However they are worded, all statements below give machine-learned estimates of the named method's results, not calculations or measurements. Some random noise has been added.

With the ML-estimated r2SCAN+rVV10 functional, the work of separation after relaxation for an interface holding 1.2e15 atoms/cm² of S between CuZn(110) and Ni2Si(210) (Co2Si structure) (remark: this method has passed no lab check, and failed one on pairs that react) works out to about 1.5 J/m^2.
The total vacancy-dopant binding energy that ML-estimated HSE assigns to a cluster of one Se and two Be substituted next to a vacancy in diamond-cubic Ge (Fd-3m) (remark: all defects neutral) is about 4.0 eV.
For the segregation energy (dopant energy at the best interface site minus that inside the semiconductor) for the Ni2P/Ge(100) interface with Bi occupying one Ge site (remark: an idealized interface), the ML-estimated r²SCAN value is -1.7 eV.
For the O interstitial at the plane of contact between IrSi (MnP type) and SiGe(100) (remark: an idealized interface), the ML-estimated r²SCAN segregation energy (final minus initial energy as the dopant leaves the semiconductor interior for the best interface site) is about -0.78 eV.
Entry for a P–Cr defect pair (P_O–Cr_Sn) in rutile tin dioxide (P42/mnm): ML-estimated HSE E_bind (neutral defects, positive = bound) = 1.25 eV.
The short answer is that the ML-estimated HSE Eb (neutral defects, energy released on pairing) for the Pd–Sn complex (PdSi–SnSi) in Si is 0.7 eV.
Method: ML-estimated HSE; property: binding energy (positive if they attract) (between neutral defects); structure: a defect pair of a Cr interstitial defect and a substitutional Cu impurity at the Zn site in ZnO; value: 3.6 eV.
For Co on Ge's site next to Pt on Si's site in zinc-blende SiGe (F-43m, an ordered alloy), ML-estimated HSE gives the binding energy for neutral pair from neutral constituents (positive = bound) as 0.0 eV.
ML-estimated HSE trapping energy (energy released when the neutral cluster binds one more neutral interstitial) for a single S interstitial bound to a dopant-vacancy complex of composition Ga2V in Si-I: 5.8 eV.
Estimated pairing energy for neutral defects (positive means attraction) for the titanium-scandium pair (Ti_Si–Sc_Si) in silicon (ML-estimated HSE): 2.34 eV.
For a vacant site bordered by two Ga and one Bi in substitutional positions in diamond cubic Si (Fd-3m) (remark: all defects neutral), ML-estimated HSE gives the overall binding energy as 4.84 eV.
Going by ML-estimated HSE, the Eb for neutral pair from neutral constituents (energy released on pairing) for the Zr–Te complex (Zr_i–Te_O) in zircon-type ZrSiO4 should be about 0.2 eV.
When Rh(111) on SiO2(101) (α-cristobalite structure) with F at a coverage of 0.17 ML trapped beneath the film (remark: this method failed a lab check: a work of adhesion's change between two substrates) is treated with ML-estimated r2SCAN+rVV10, the work of separation after relaxation is 0.5 J/m^2.
The entry for CaF2(111) (fluorite structure) covered first with 4.9 Si atoms per square nanometre and then with Rh(001) (remark: this method failed a lab check: a work of adhesion's change between two substrates) records the ML-estimated r2SCAN+rVV10 work of separation (relaxed separated slabs minus the joined interface, per unit area, with the impurity on its preferred side) as 0.6 J/m^2.
For the segregation energy (final minus initial energy as the dopant leaves the semiconductor interior for the best interface site) for an extra Sc atom between lattice sites at an interface site in the Ta2Co/Si(100) stack (remark: an idealized interface), the ML-estimated r²SCAN value is -2.5 eV.
With ML-estimated r²SCAN, the bulk-to-interface segregation energy for P substituting for Si at the interface that Si(100) forms with AuCu (remark: an idealized interface) is -0.6 eV.
The ML-estimated HSE result for the E_bind for neutral defects (energy cost of separating the pair) of the P_Ge–La_Ge complex in Ge (germanium) is 2.3 eV.
Using ML-estimated r2SCAN+rVV10, we find that the work of separation (relaxed, with the impurity staying on whichever surface gives the lower energy) for a layer of Ru(0001) on a substrate of Si-terminated La2SiO5(010) (X1 oxyorthosilicate structure) with C at 1.6 atoms per nm² sandwiched between them (remark: this method failed a lab check: a work of adhesion's change between two substrates) is 1.00 J/m^2.
